Read every value below as a machine-learned estimate of what the stated method would give, not as a calculation or measurement. Some random noise has been added.

The table lists the ML-HSE06 neutral complex binding energy for a pair of adjacent defects in CdTe comprising substitutional S on the Te site and interstitial Nb as about 0.74 eV.
Question: For the 1NN complex of the Se-on-N substitution with one vanadium atom in an interstitial position in Si3N4 (P63/m), what is the pairing energy (isolated neutral defects minus neutral pair, positive if bound) in ML-HSE06? Answer: 0.03 eV.
For a pair of adjacent defects in zinc-blende GaP comprising Cu at a site normally held by Ga and an extra Pt atom between lattice sites, the binding energy (cost of moving the two defects far apart, all species neutral) at the ML-HSE06 level of theory is 2.05 eV.
If you need the neutral-state binding energy for tetragonal SrTiO3 containing the Ru-on-Sr substitution and interstitial Mn as nearest neighbours, ML-HSE06 gives about 3.0 eV.
Our ML-HSE06 estimate of the neutral binding energy (referenced to the two isolated neutral defects, positive if pairing is favoured) for one Mo atom in an interstitial position directly beside a single Hf interstitial in AlAs is 0.8 eV.
ML-HSE06 predicts the pair dissociation energy (energy needed to split the neutral pair into isolated neutral defects) for Si3N4 in which a vacancy left by a missing N atom has captured one Ag atom in an interstitial position to be about 2.5 eV.
For the 1NN complex of the Ag interstitial with the Bi_O substitutional defect in MgO (Fm-3m), the ML-HSE06 pair binding strength (energy by which the neutral pair lies below its separate neutral constituents) is about 5.31 eV.
In ML-HSE06, the pair dissociation energy (energy needed to split the neutral pair into isolated neutral defects) associated with wurtzite BeO with one H atom in place of a host O atom sitting right next to B at a site normally held by Be is 3.6 eV.
Checked the ML-HSE06 complex binding energy (sum of the two neutral formation energies minus that of the neutral pair) for a single S interstitial next to Y occupying one Ga site in GaN (P63mc) and got 0.6 eV.
The short answer is that the ML-HSE06 defect binding energy (pair and separate parts all uncharged, positive means bound) for the As_Si substitutional defect and Ag on the Si sublattice in adjacent positions in the Si3N4 lattice is 4.55 eV.
Q: What is the ML-HSE06 defect binding energy (pair and separate parts all uncharged, positive means bound) for a pair of adjacent defects in ZnSe (F-43m) comprising C at an interstitial site and the Mn-on-Zn substitution? A: 3.7 eV.
For the binding energy (cost of moving the two defects far apart, all species neutral) of an interstitial Ni atom and one C atom in place of a host O atom on neighbouring sites in TiO2 (P42/mnm), ML-HSE06 yields 2.28 eV.
At the ML-HSE06 level, the neutral-pair binding energy for a complex of Nb on the Mo sublattice and substitutional Cr on the Mo site at nearest-neighbour separation in monolayer MoS2 is about 1.0 eV.
For substitutional Be on the Zr site in the first coordination shell of Mn at an interstitial site in HfZrO4, the neutral complex binding energy at the ML-HSE06 level of theory is 6.3 eV.
